Surrogate-model predictions

Td-TaIrTe4(001) grown on cubic Nb3Ge(111)
functional: surrogate r2SCAN+rVV10
work of separation: 1.75 J/m²

F-43m InP(111)B on Fm-3m PbSe(111)
functional: surrogate r2SCAN+rVV10
work of separation: 1.08 J/m²

tetragonal Pd4Se(110) grown on tetragonal Ta2B(101)
functional: surrogate r2SCAN+rVV10
work of separation: 5.3 J/m²

tetragonal CoPt(101) grown on orthorhombic GeS(100)
functional: surrogate r2SCAN+rVV10
remark: this method failed a lab check: work of separation
work of separation: 1.23 J/m²

orthorhombic NiGe(101) grown on cubic ZrRu(111)
functional: surrogate r2SCAN+rVV10
work of separation: 4.06 J/m²

CsCl-type SmRh(110) grown on rhombohedral Ga2O3(01-12)
functional: surrogate r2SCAN+rVV10
remark: this method failed a lab check: work of separation
work of separation: 2.48 J/m²

B2 HoRh(110) grown on bcc Ta(100)
functional: surrogate r2SCAN+rVV10
work of separation: 3.7 J/m²

tetragonal TiAl3(112) grown on cubic LiBr(110)
functional: surrogate r2SCAN+rVV10
remark: this method failed a lab check: work of separation
work of separation: 0.44 J/m²

hexagonal Zr(10-10) grown on orthorhombic PdGe(101)
functional: surrogate r2SCAN+rVV10
work of separation: 3.58 J/m²

cubic Ti2C(100) grown on L12 ThRh3(100)
functional: surrogate r2SCAN+rVV10
work of separation: 5.77 J/m²

cubic SrZrO3(100) grown on cubic RuSi(100)
functional: surrogate r2SCAN+rVV10
work of separation: 1.56 J/m²

Fm-3m Rh(111) on Fm-3m RbCl(100)
functional: surrogate r2SCAN+rVV10
remark: this method failed a lab check: work of separation
work of separation: 0.47 J/m²

hexagonal Hf(10-11) grown on perovskite PrScO3(100)
functional: surrogate r2SCAN+rVV10
remark: this method failed a lab check: work of separation
work of separation: 2.4 J/m²

413 MAX phase AlTi4N3(0001) grown on monoclinic Ga4GeO8(001)
functional: surrogate r2SCAN+rVV10
remark: this method failed a lab check: work of separation
work of separation: 4.17 J/m²

cubic RbI(110) grown on rhombohedral Sb2Te3(0001)
functional: surrogate r2SCAN+rVV10
work of separation: 0.2 J/m²

I4/mmm ZrH2(101) on I4/mmm Bi2O2Se(101)
functional: surrogate r2SCAN+rVV10
remark: this method failed a lab check: work of separation
work of separation: 0.93 J/m²

cubic Ir(100) grown on CsCl-type TmTl(110)
functional: surrogate r2SCAN+rVV10
work of separation: 4.36 J/m²

cubic Cu3Au(100) grown on tetragonal Ti5Se4(110)
functional: surrogate r2SCAN+rVV10
work of separation: 1.63 J/m²

tetragonal Zr9S2(001) grown on cubic NbO(100)
functional: surrogate r2SCAN+rVV10
work of separation: 3.65 J/m²

Im-3m Ta(111) on P-3m1 TiSe2(0001)
functional: surrogate r2SCAN+rVV10
work of separation: 2.29 J/m²

fluorite-type PrH2(111) grown on CrB-type TaB(001)
functional: surrogate r2SCAN+rVV10
work of separation: 2.38 J/m²

Immm Ti3B4(001) on Pmmn Cu3Al(100)
functional: surrogate r2SCAN+rVV10
work of separation: 3.04 J/m²

cubic Si(100) grown on cubic CsAu(100)
functional: surrogate r2SCAN+rVV10
work of separation: 1.62 J/m²

Pm-3m ScRh3(110) on Pnma Bi2S3(100)
functional: surrogate r2SCAN+rVV10
remark: this method failed a lab check: work of separation
work of separation: 2.27 J/m²

hexagonal TaB2(10-11) grown on cubic HfPdSn(100)
functional: surrogate r2SCAN+rVV10
remark: this method failed a lab check: work of separation
work of separation: 2.72 J/m²

fcc Rh(110) grown on rhombohedral RbTmO2(10-14)
functional: surrogate r2SCAN+rVV10
remark: this method failed a lab check: work of separation
work of separation: 1.62 J/m²

R-3 CaPtF6(01-12) on I-42d SiO2(101)
functional: surrogate r2SCAN+rVV10
work of separation: 1.48 J/m²

bcc W(110) grown on orthorhombic KAuO2(011)
functional: surrogate r2SCAN+rVV10
remark: this method failed a lab check: work of separation
work of separation: 3.63 J/m²

fcc Al(110) grown on η′-Cu6Sn5(001)
functional: surrogate r2SCAN+rVV10
work of separation: 1.91 J/m²

P-3m1 Co2AlSi2(01-11) on Fd-3m NdPt2(110)
functional: surrogate r2SCAN+rVV10
work of separation: 3.09 J/m²

tetragonal V5Si3(100) grown on cubic LaSn3(100)
functional: surrogate r2SCAN+rVV10
work of separation: 3.33 J/m²

P-6m2 GaSe(0001) on I4/mmm Ca4Bi2O(001)
functional: surrogate r2SCAN+rVV10
work of separation: 0.33 J/m²